{"compound": "Bi2Te3", "space_group": "C2/m", "system": "As on Bi's site", "method": "ML-DFT-HSE06", "remark": "further charges may be stable", "(0/+1) level relative to the valence band maximum [eV]": 0.05}
{"compound": "OsAl2(001) with a LaSb(100) overlayer", "method": "ML-r²SCAN+rVV10", "remark": "this method failed a lab check", "ideal work of separation (W_sep) [J/m²]": 1.44}